Sn-doped Co at 800 K; ML-r²SCAN; Gibbs free energy of grain boundary segregation: -0.6 eV
W-doped Pd at 550 K; ML-r²SCAN; Gibbs free energy of grain boundary segregation: -0.2 eV
In-doped Al at 450 K; ML-r²SCAN; Gibbs free energy of grain boundary segregation: -0.5 eV
Ga in Cu at 700 K; ML-r²SCAN; Gibbs free energy of grain boundary segregation: -0.2 eV
F-doped Ti at 550 K; ML-r²SCAN; Gibbs free energy of grain boundary segregation: -0.2 eV
La in W at 550 K; ML-r²SCAN; Gibbs free energy of grain boundary segregation: -2.7 eV
Ru-doped Au at 400 K; ML-r²SCAN; Gibbs free energy of grain boundary segregation: -0.1 eV
Ba-doped W at 500 K; ML-r²SCAN; Gibbs free energy of grain boundary segregation: -3.1 eV
Tl-doped Al at 550 K; ML-r²SCAN; Gibbs free energy of grain boundary segregation: -0.8 eV
Se-doped Ni at 900 K; ML-r²SCAN; Gibbs free energy of grain boundary segregation: -0.9 eV
Br-doped Pd at 650 K; ML-r²SCAN; Gibbs free energy of grain boundary segregation: -0.8 eV
Mg-doped Cu at 600 K; ML-r²SCAN; Gibbs free energy of grain boundary segregation: -0.5 eV
H-doped Ti at 500 K; ML-r²SCAN; Gibbs free energy of grain boundary segregation: 0.0 eV
Ru-doped Co at 700 K; ML-r²SCAN; Gibbs free energy of grain boundary segregation: -0.2 eV
O in Al at 900 K; ML-r²SCAN; Gibbs free energy of grain boundary segregation: -0.3 eV
Te-doped Ni at 550 K; ML-r²SCAN; Gibbs free energy of grain boundary segregation: -0.9 eV
Hf in Ni at 500 K; ML-r²SCAN; Gibbs free energy of grain boundary segregation: -0.9 eV
Tl-doped Ag at 800 K; ML-r²SCAN; Gibbs free energy of grain boundary segregation: -0.2 eV
La-doped Al at 900 K; ML-r²SCAN; Gibbs free energy of grain boundary segregation: -1.8 eV
Mo-doped Pd at 550 K; ML-r²SCAN; Gibbs free energy of grain boundary segregation: -0.2 eV
N-doped Ir at 800 K; ML-r²SCAN; Gibbs free energy of grain boundary segregation: -1.1 eV
In-doped Rh at 850 K; ML-r²SCAN; Gibbs free energy of grain boundary segregation: -0.5 eV
Co-doped Rh at 800 K; ML-r²SCAN; Gibbs free energy of grain boundary segregation: -0.2 eV
Mg-doped Mo at 900 K; ML-r²SCAN; Gibbs free energy of grain boundary segregation: -0.5 eV